Surrogate-model predictions

## Mg(0001) on AlN(10−10) (wurtzite structure)
ML-r²SCAN+rVV10 results
remark: this method failed its lab check
W_sep: 1.5 J m-2

## Ir(100) deposited on Nb2Se(001)
ML-r²SCAN+rVV10 results
W_sep: 3 J m-2

## Bi4Te3(10-14) deposited on BaMg2As2(0001)
ML-r²SCAN+rVV10 results
W_sep: 0.7 J m-2

## Ti3AlC2(0001) deposited on SrZn2P2(10-11)
ML-r²SCAN+rVV10 results
remark: this method failed a lab check: work of separation
W_sep: 2.2 J m-2